Ge0.90625Sn0.09375/Si0.28125Ge0.65625Sn0.0625 on Ge(001) by ML-HSE06 + spin-orbit coupling => estimated second layer's gap 0.83 eV
junction between Al0.0625Ga0.9375As0.5625Sb0.4375 and InGaAs (6.25% In) on a (110) GaAs substrate by ML-HSE06 + spin-orbit coupling => estimated second layer's gap 1.20 eV
junction between SiGe (50% Ge) and AlGaAs (12.5% Al) on a (001) GaAs substrate by ML-HSE06 + spin-orbit coupling => estimated second layer's gap 1.40 eV
In0.9375Ga0.0625P/Zn0.6875Mg0.3125Se on AlP(001) by ML-HSE06 + spin-orbit coupling => estimated second layer's gap 2.42 eV
junction between Si0.4375Ge0.53125Sn0.03125 and Si on a (001) AlAs0.25P0.75 substrate by ML-HSE06 + spin-orbit coupling => estimated second layer's gap 1.04 eV
junction between ZnCdTe (31.25% Zn) and AlGaSb (6.25% Al) on a (001) CdTe substrate by ML-HSE06 + spin-orbit coupling => estimated second layer's gap 0.228 eV
junction between Al0.25Ga0.75As0.1875P0.8125 and AlP on a (110) Ge substrate by ML-HSE06 + spin-orbit coupling => estimated second layer's gap 2.02 eV
AlAs0.9375Sb0.0625/Al0.3125Ga0.6875P on GaAs(001) by ML-HSE06 + spin-orbit coupling => estimated second layer's gap 1.74 eV
junction between AlGaP (56.25% Al) and Zn0.25Cd0.625Mg0.125S on a (001) AlP substrate by ML-HSE06 + spin-orbit coupling => estimated second layer's gap 2.49 eV
junction between In0.6875Al0.0625Ga0.25P0.625Sb0.375 and SiGe (62.5% Ge) on a (001) InAs substrate by ML-HSE06 + spin-orbit coupling => estimated second layer's gap 0.189 eV
Si/Si0.875Ge0.125 on Si0.3125Ge0.6875(001) by ML-HSE06 + spin-orbit coupling => estimated second layer's gap 0.68 eV
junction between InAlP (56.25% In) and ZnS on a (001) In0.25Ga0.75As substrate by ML-HSE06 + spin-orbit coupling => estimated second layer's gap 2.26 eV